Estimated by a model fitted to DFT

1. ordered Hf0.5Zr0.5O2 (Pc), lanthanum–calcium complex (La_Zr–Ca_Zr), an ordered alloy: ML-predicted HSE06 (remark: shallow levels aren't counted) charge-state transition level (2+/+) under the CBM 5.2 eV
2. wurtzite AlN (P63mc), interstitial Cl next to interstitial N: ML-estimated HSE06 (remark: shallow levels aren't counted) charge-state transition level (+/0) referenced to the VBM 1.86 eV
3. rhombohedral lanthanum aluminate, sodium–germanium complex (Na_Al–Ge_Al): estimated HSE06 (remark: shallow levels aren't counted) charge-state transition level (+/−) referenced to the VBM 0.83 eV
4. zinc-blende GaSb (F-43m), Zn on Ga's site next to interstitial Mn: ML-HSE06 (remark: shallow levels aren't counted) acceptor ionization energy (0/−) 0.73 eV